Rough figures, taken from calculations and perturbed at random

Q: What does approximate HSE06 give for a nearest-neighbor Ge_{In}–Ge_{In} pair in bixbyite indium oxide (Ia-3)?
A: The pairing energy (positive means attraction) for Fermi level at the host's own trapped hole's level is -0.51 eV.

Q: What does approximate HSE06 give for a nearest-neighbor V_{Ge}–H_{i} pair in zinc-blende Si0.5Ge0.5 (an ordered alloy) (remark: v_Ge–H_i(-2) can rearrange into a lower defect; v_Ge(-3) can rearrange into a lower defect)?
A: The pairing energy (positive means attraction) for Fermi level at the conduction band minimum is 1.42 eV.

Task: estimate the approximate HSE06 result for a nearest-neighbor Al_{Ga}–Be_{Ga} pair in wurtzite gallium nitride (P63mc).
Answer: pairing energy (positive means attraction) for Fermi level in the middle of the gap 0.27 eV

Task: estimate the approximate HSE06 result for a nearest-neighbor V_{Mg}–H_{i} pair in rock-salt magnesium oxide.
Answer: pairing energy (positive means attraction) for V_{Mg}′′ + H_{i}′ ⇌ (V_{Mg}–H_{i})′′′ -0.57 eV

Q: What does approximate HSE06 give for a nearest-neighbor Si_{Hf}–Y_{Hf} pair in baddeleyite-type hafnium oxide?
A: The pairing energy (positive means attraction) for neutral defects is 1.02 eV.

Task: estimate the approximate HSE06 result for a nearest-neighbor V_{Zr}–H_{i} pair in ordered Hf0.5Zr0.5O2 (Pc) (an ordered alloy) (remark: v_Zr can rearrange into a lower defect).
Answer: pairing energy (positive means attraction) for Fermi level in the middle of the gap 2.26 eV

Q: What does approximate HSE06 give for Mg on B's site next to a vacancy of B in BN (F-43m) (remark: Mg_B–v_B(+1) can rearrange into a lower defect; the host may rearrange around Mg_B–v_B(+1); Mg_B–v_B can rearrange into a lower defect)?
A: The pairing energy (positive means attraction) for Fermi level at the valence band maximum is 0.95 eV.

Q: What does approximate HSE06 give for Au on Si's site next to interstitial F in diamond cubic Si (Fd-3m)?
A: The pairing energy (positive means attraction) for neutral defects is 1.53 eV.